# Properties predicted by machine learning (not calculations)

Within ML-r²SCAN+rVV10, Fm-3m SrO(100) on P-3m1 Ag2F(01-11) (remark: this method failed a lab check) is found to have a work of separation of 0.9 J/m².
a tetragonal Ni3P (100)/M'-GdTaO4 (001) junction was studied in ML-r²SCAN+rVV10 (remark: this method failed a lab check), where its work of separation equals 1.3 J/m².
Within ML-r²SCAN+rVV10, a rock-salt KF (100)/tetragonal AlInAs2 (100) [zincblende (110)] junction (remark: this method failed a lab check) is found to have a work of separation of 0.4 J/m².
a tetragonal ZnGa2Se4 (001)/tetragonal Hf5Te4 (110) junction was studied in ML-r²SCAN+rVV10 (remark: this method failed a lab check), where its work of separation equals 0.9 J/m².
a tetragonal ThOS (001)/TiO2 (100) [P42/mnm] junction was studied in ML-r²SCAN+rVV10 (remark: this method failed a lab check), where its work of separation equals 0.5 J/m².
Fm-3m VH2(111) on Fm-3m BaF2(110) was studied in ML-r²SCAN+rVV10 (remark: this method failed a lab check), where its work of separation equals 0.4 J/m².
Within ML-r²SCAN+rVV10, a fcc Al (110)/orthorhombic Pb3O4 (110) junction (remark: this method failed a lab check) is found to have a work of separation of 2.0 J/m².
Within ML-r²SCAN+rVV10, a defect chalcopyrite ZnAl2Se4 (100)/orthorhombic PtO2 (100) junction (remark: this method failed a lab check) is found to have a work of separation of 1.7 J/m².
Within ML-r²SCAN+rVV10, a cubic Ir (100)/tetragonal HgCdTe2 (001) [zincblende (100)] junction (remark: this method failed a lab check) is found to have a work of separation of 2.2 J/m².
a rock-salt TbAs (100)/tetragonal ZrSiS (001) junction was studied in ML-r²SCAN+rVV10 (remark: this method failed a lab check), where its work of separation equals 0.6 J/m².
a cubic BaF2 (110)/tetragonal BaNb4O6 (001) junction was studied in ML-r²SCAN+rVV10 (remark: this method failed a lab check), where its work of separation equals 0.9 J/m².
a rhombohedral CuRhO2 (10-14)/tetragonal CuInS2 (110) junction was studied in ML-r²SCAN+rVV10 (remark: this method failed a lab check), where its work of separation equals 1.5 J/m².